Estimates, from a fitted model

Columns: ML-estimated band gap energy [electron volts]; ML-estimated formation enthalpy [eV per atom]; ML-estimated modulus of compression [gigapascals]; ML-estimated atomic volume [Å^3]; ML-estimated optical dielectric constant
Cd1.88Hg0.12P3Cl | 1.9 -0.45 50.1 22 7.6
BaAg2O2 | 2.9 -1.3 67 18.5 5.1
K0.25Al0.75AuN4O12 | 3.0 -0.55 16.6 14.2 2.78
RbSb0.8Nb0.2O3 | 3.7 -2.0 62 16.2 3.20
Be3P0.5N1.5 | 2.5 -1.0 167 8.1 5.6
Cs2LiCoF6 | 3.2 -2.8 32.7 16.4 2.25
Si0.96Ge0.04O2 | 8.3 -3.1 42.9 12.9 2.35
GaS0.96O0.04 | 2.6 -1.1 32.9 21 6.3
Al2FeSe4 | 1.9 -0.9 40.6 23 6.0
BaLiTe3Ga | 1.5 -1.2 26.7 32 6.7
Mg0.01Cd0.99Se | 1.8 -0.74 52 28 6.1
SrHgSiS4 | 3.2 -1.2 43.6 24 5.3
BaCu4O4 | 1.4 -1.2 76 13.7 6.1
HgMgTe2 | 1.2 -0.57 38.0 33 7.6
Ga0.23Sb1.77O2.73S0.27 | 2.9 -1.4 39.4 16.8 5.1
Zn0.21Mn0.79Te | 1.8 -0.53 35.6 29 7.8
CsCd0.04Hg0.96Br3 | 2.7 -1.2 24.2 36 3.97
Fe1.93Ni0.07SiO4 | 3.3 -2.2 142 10.8 3.44
Cs2Cd0.08Hg5.92S7 | 1.6 -0.53 36.7 28 6.0
BaSr0.98Ni0.02Ru2O6 | 0.29 -2.0 159 12.8 9.5
Fe1.92Co0.08O3 | 2.1 -1.7 206 10.1 6.6
potassium thiogallate | 3.7 -1.3 31.5 25 4.07
Na2AsHO4 | 5.0 -1.8 38.9 12.7 2.40
Na2As2S6 | 2.4 -0.54 18.4 24 4.62